β-Al<sub>1.25</sub>In<sub>0.25</sub>Ga<sub>0.5</sub>O<sub>3</sub>/β-(Al<sub>x</sub>Ga<sub>1−x</sub>)<sub>2</sub>O<sub>3</sub> (x = 0.375) heterostructure, pseudomorphic on β-Ga<sub>2</sub>O<sub>3</sub>(001) by an ML model of a dielectric-dependent hybrid + spin-orbit coupling (remark: this method failed a lab check) -> electron barrier from the first layer into the second -0.03 eV
YAl<sub>2</sub>ZnFe<sub>5</sub>Pt (No. 63) by ML-PBEsol + spin-orbit coupling -> resistivity at 300 K 42.9 μΩ cm
Rh<sub>6</sub>Ge<sub>3</sub>Sb(110) slab (No. 26) by ML-r2SCAN -> adsorption energy of CH3 by r2SCAN 0.51 eV
Ta<sub>6</sub>Sb<sub>2</sub>Mo<sub>10</sub>Pd(0001) slab (No. 187) by ML-r2SCAN+rVV10 -> surface energy 2.12 J/m²
Ba<sub>2</sub>VN<sub>3</sub> (No. 64), substitutional titanium impurity at the vanadium site, in the growth that favours it most by ML-r2SCAN with HSE06 band edges (remark: further charges may be stable) -> formation energy with Fermi level in mid gap 0.33 eV
Sr<sub>2</sub>LaAl<sub>2</sub>Sb<sub>4</sub>As<sub>4</sub>Rh<sub>2</sub> (No. 99) by ML-r2SCAN -> shear modulus 33.3 GPa
K<sub>2</sub>Co(H<sub>2</sub>P<sub>2</sub>O<sub>7</sub>)<sub>2</sub>·2H<sub>2</sub>O (No. 2) by ML-r2SCAN+U and HSE06 -> electronic permittivity 2.29
NaAl<sub>5</sub>ON<sub>5</sub>H (No. 12) by ML-HSE06 -> predicted band gap 4.81 eV
Al<sub>22.3</sub>Mg<sub>8.5</sub>Zr<sub>5.3</sub>Ti<sub>4.5</sub>O<sub>56</sub>N<sub>3.6</sub> glass by ML-r2SCAN (remark: a learned potential made the glass) -> static dielectric constant 12.4
Nb2Au8Pt (C2/m) by ML-r2SCAN -> formation energy -0.10 eV per atom
film of bcc sodium (110) on rhombohedral NaRhO<sub>2</sub> (0001) by ML-r2SCAN+rVV10 (remark: this method failed a lab check) -> work of separation 0.84 J/m²
hexagonal cadmium selenide (10-10) contacted by bcc niobium (100) by ML-r2SCAN+rVV10 with HSE06 band edges (remark: this method failed a lab check) -> electron barrier -0.10 eV
Si16Sn7H2O38 (I41/amd), Al on Si's site, in the growth that favours it most by ML-r2SCAN with HSE06 band edges (remark: further charges may be stable) -> formation energy with Fermi level in mid gap 0.18 eV
Ag<sub>2</sub>MnF<sub>5</sub> (No. 15) by ML-r2SCAN -> formation energy -2.04 eV per atom
InGaP<sub>2</sub> (001) with a Hf<sub>5</sub>Si<sub>3</sub> overlayer by ML-r2SCAN -> interface energy -0.05 J/m²
Sr<sub>6</sub>Be<sub>12</sub>ZnSn<sub>3</sub>O<sub>25</sub> (No. 31) by ML-HSE06 -> predicted band gap 5.01 eV